{"compound": "C5H13N3O3", "space_group": "P-1", "method": "ML-HSE06 hybrid DFT", "estimated energy gap [eV]": 5.85}
{"compound": "SrCaRe8O20", "space_group": "I4/mmm, tetragonal", "method": "ML-HSE06 hybrid DFT", "estimated energy gap [eV]": 0.00}
{"compound": "Hf2Al8Bi3Rh6", "space_group": "Cm", "method": "ML-HSE06 hybrid DFT", "estimated energy gap [eV]": 0.00}
{"compound": "CsAg", "space_group": "P213, cubic", "method": "ML-HSE06 hybrid DFT", "estimated energy gap [eV]": 1.30}
{"compound": "BaCoTeAs6", "space_group": "P312, trigonal", "method": "ML-HSE06 hybrid DFT", "estimated energy gap [eV]": 0.00}
{"compound": "Cs2SrNiF6", "space_group": "Fm-3m, cubic", "method": "ML-HSE06 hybrid DFT", "estimated energy gap [eV]": 6.73}
{"compound": "Sr3Al2Sb4", "space_group": "Pnma, orthorhombic", "method": "ML-HSEsol", "estimated energy gap [eV]": 1.01}
{"compound": "Pb3Sb2Se2S4", "space_group": "R-3m, rhombohedral", "method": "ML-HSE06 hybrid DFT", "estimated energy gap [eV]": 0.59}
{"compound": "RbCuAgS3", "space_group": "Cmcm, orthorhombic", "method": "ML-HSE06 hybrid DFT", "estimated energy gap [eV]": 0.00}
{"compound": "AcAgO2", "space_group": "P63/mmc, hexagonal", "method": "ML-G0W0 with spin-orbit coupling", "estimated energy gap [eV]": 4.12}
{"compound": "Er4AsS2", "space_group": "Cmcm, orthorhombic", "method": "ML-HSE06 hybrid DFT", "remark": "4f levels left out", "estimated energy gap [eV]": 0.00}
{"compound": "Th3MgNb2N8", "space_group": "P-1, triclinic", "method": "ML-DD-RSH-CAM with spin-orbit coupling", "estimated energy gap [eV]": 2.81}